Values estimated by a neural network for known or invented materials:

## Ca1 P1 S1 Y1 [#160]
ML-r2SCAN and r2SCAN+rVV10 results
clamped-ion dielectric permittivity ε(∞): 7.5